Machine-learning estimates, not calculations

crystal & space group & system & theory & result \\
\hline
Si-I & - & Bi occupying one Si site paired with an extra Fe atom between lattice sites at nearest-neighbour distance & ML-estimated HSE06 & binding energy (positive if they attract) (Bi_Si(+1) + Fe_i(+1) → Bi_Si–Fe_i(+2)) -0.37 eV \\
β-Si3N4 & P63/m & 1NN complex of a vacancy on the Si sublattice with a single Fe atom replacing Si & estimated HSE06 & binding energy (attraction positive) for Fe_Si(-1) + v_Si(0) → Fe_Si–v_Si(-1) 1.04 eV \\
α-quartz SiO2 & P3221 & carbon atom occupying an oxygen site next to substitutional phosphorus on the oxygen sublattice & ML-HSE06 & energy released by the reaction C_O(0) + P_O(-1) → C_O–P_O(-1) 2.2 eV \\
o-HfO2 & Pca21 & O at an interstitial site in the first coordination shell of Y substituting for Hf & ML-HSE06 & neutral complex dissociation energy 0.74 eV \\
β-Ga2O3 & - & substitutional Lu on the Ga site adjacent to Mo substituting for Ga & surrogate HSE06 & binding energy of the +2 complex 0.01 eV \\
Si2N2O & Cmc21 & Sc replacing a Si atom next to a Zr_Si substitution & estimated HSE06 & binding energy, neutral complex from neutral partners 0.36 eV \\
bixbyite In2O3 & - & Te on O's site next to a vacancy of In & ML-estimated HSE06 & pair binding energy at total charge 0 4.06 eV \\
hexagonal La2O3 & P-3m1 & C on O's site next to C on O's site & surrogate HSE06 & energy lowering upon pairing, C_O(+2) + C_O(+4) → C_O–C_O(+6) 1.92 eV \\
zinc-blende ZnS & - & nearest-neighbor pair of a beryllium interstitial and rhenium replacing a zinc atom & surrogate HSE06 & binding energy (positive if they attract) (between neutral defects) 0.87 eV \\
α-Al2O3 & - & Ca-on-Al substitution directly beside the Zn-on-Al substitution & ML-estimated HSE06 & binding energy of the -1 complex 0.39 eV \\
wurtzite AlN & - & complex of one Na atom in place of a host Al atom and one Mn atom in an interstitial position at nearest-neighbour separation & surrogate HSE06 & complex binding energy for total charge +1 2.93 eV \\
InGaZnO4 & P2/m & complex of Be in place of one Zn atom and In substituting for O, an ordered alloy & ML-HSE06 & binding energy (positive if they attract) (Be_Zn(0) + In_O(+1) → Be_Zn–In_O(+1)) 1.24 eV \\
wurtzite GaN & - & complex of Te substituting for N and a N interstitial & estimated HSE06 & pair binding energy for a Fermi level at the valence band's top -0.82 eV \\
fluorite CaF2 & - & Nb_Ca-Y_Ca pair & ML-predicted HSE06 & binding energy (positive if they attract) (Nb_Ca(+1) + Y_Ca(+1) → Nb_Ca–Y_Ca(+2)) -0.19 eV \\
4H-SiC & - & Mg on the C sublattice in the first coordination shell of B occupying one C site & ML-predicted HSE06 & energy released by the reaction B_C(-1) + Mg_C(-2) → B_C–Mg_C(-3) -0.91 eV \\
germanium & - & Na_Ge-Fe_i pair & ML-predicted HSE06 & binding energy of the pair in charge state -1 1.34 eV \\